## CoMg4Zn2Si8 (space group I-4m2)
ML-r2SCAN meta-GGA results
room-temperature resistivity: 34.3 uOhm cm

## intermetallic TiAu3Al2 (space group P63/mmc)
ML-r2SCAN meta-GGA results
room-temperature resistivity: 52 uOhm cm

## intermetallic SmAlGa (space group P63mc)
ML-r2SCAN meta-GGA results
room-temperature resistivity: 28.0 uOhm cm

## intermetallic Y3IrPt2Sn3 (space group P-62m)
ML-r2SCAN meta-GGA results
room-temperature resistivity: 24.2 uOhm cm

## intermetallic Tm2NiSn6 (space group Cmmm)
ML-r2SCAN meta-GGA results
room-temperature resistivity: 16.8 uOhm cm

## intermetallic ZrBi (space group P4/nmm)
ML-r2SCAN meta-GGA results
room-temperature resistivity: 33.5 uOhm cm

## intermetallic YZn9Ag8 (space group P4mm)
ML-PBEsol+SOC results
room-temperature resistivity: 13.8 uOhm cm

## rhodium ruthenium telluride Rh2RuTe6 (space group Cm)
ML-r2SCAN meta-GGA results
room-temperature resistivity: 66 uOhm cm

## barium palladium zinc arsenide BaPdZn2As (space group I4mm)
ML-r2SCAN meta-GGA results
room-temperature resistivity: 35.2 uOhm cm

## intermetallic V2Co4Ni3 (space group C2/m)
ML-r2SCAN meta-GGA results
room-temperature resistivity: 33.3 uOhm cm

## lithium lanthanum telluride Li4LaTe4 (space group P-3m1)
ML-GGA-PBEsol results
room-temperature resistivity: 72 uOhm cm

## intermetallic YbMgAl (space group P-62m)
ML-r2SCAN meta-GGA results
room-temperature resistivity: 25.2 uOhm cm

## intermetallic Hf2Bi (space group I4/mmm)
ML-r2SCAN meta-GGA results
room-temperature resistivity: 45.1 uOhm cm

## RuRh3Be16Al4 (space group P-43m)
ML-GGA-PBEsol results
room-temperature resistivity: 19.1 uOhm cm

## Ti3CuIn (space group C2/m)
ML-PBEsol+SOC results
room-temperature resistivity: 130 uOhm cm

## thorium titanium oxide Th4Ti3O12 (space group C2/c)
ML-r2SCAN meta-GGA results
room-temperature resistivity: 94 uOhm cm

## scandium palladium gold boride ScPd2AuB (space group P4mm)
ML-GGA-PBEsol results
room-temperature resistivity: 15.0 uOhm cm

## Ca2Ag5Sn3GeAu2 (space group Pmmn)
ML-PBEsol+SOC results
room-temperature resistivity: 27.7 uOhm cm

## Sc5Sb3 (space group P63/mcm)
ML-PBEsol+SOC results
room-temperature resistivity: 73 uOhm cm

## CaRh4P2 (space group P42/mnm)
ML-r2SCAN meta-GGA results
room-temperature resistivity: 40.8 uOhm cm

## hafnium tantalum titanium nitride Hf4Ta7TiN16 (space group Cmcm)
ML-GGA-PBEsol results
room-temperature resistivity: 91 uOhm cm

## Fr2In4Pd2Au (space group I4mm)
ML-r2SCAN meta-GGA results
room-temperature resistivity: 30.9 uOhm cm

## intermetallic MnFeAl12 (space group Cmmm)
ML-GGA-PBEsol results
room-temperature resistivity: 48 uOhm cm

## vanadium gallium cobalt nitride V3Ga15CoN13 (space group Cmcm)
ML-r2SCAN meta-GGA results
room-temperature resistivity: 50 uOhm cm

## lutetium indium nickel telluride Lu5In4Ni5Te4 (space group P-42m)
ML-PBEsol+SOC results
room-temperature resistivity: 41.3 uOhm cm

## intermetallic SrNi2Al9 (space group P6/mmm)
ML-r2SCAN meta-GGA results
room-temperature resistivity: 20.1 uOhm cm

## intermetallic La3GdFePt3 (space group P4mm)
ML-GGA-PBEsol results
room-temperature resistivity: 36.1 uOhm cm

## Ti4Co5Zn (space group P-3m1)
ML-PBEsol+SOC results
room-temperature resistivity: 49 uOhm cm

## lanthanum indium germanide LaIn2Ge2 (space group Pmm2)
ML-r2SCAN meta-GGA results
room-temperature resistivity: 48 uOhm cm

## intermetallic LaZnBi (space group P63mc)
ML-r2SCAN meta-GGA results
room-temperature resistivity: 76 uOhm cm

## SrAuSi3 (space group I4mm)
ML-r2SCAN meta-GGA results
room-temperature resistivity: 19.5 uOhm cm

## TaMn3NbCo9N4 (space group Amm2)
ML-r2SCAN meta-GGA results
room-temperature resistivity: 70 uOhm cm